According to ML-r2SCAN, CdFePa₂O₈ (I4̄) has an optical dielectric constant calculated with r2SCAN of 6.89.

At the ML-r2SCAN level, the (103) surface of AcAl4Cu2Au4 (I4/mmm) shows a workfunction of 3.94 eV.

According to ML-r2SCAN, the (101) surface of CsGd(NH2)4 (Cc) has an IP of 3.98 eV.

According to ML-HSE06, a Np self-interstitial (Npᵢ) in RbK₂NpO₅ (Immm) (remark: further charges may be stable) has a trap level E_t − E_v (+1/0) of 2.76 eV.